ML estimates for possibly hypothetical materials (not first-principles results)

amorphous Si37As19Se44 by ML-r2SCAN+D3 (remark: a learned potential made the glass) → estimated Eg excluding tail states 1.96 eV
amorphous Ge32As16Al13Te39 by ML-r2SCAN+D3 (remark: a learned potential made the glass) → estimated Eg excluding tail states 1.18 eV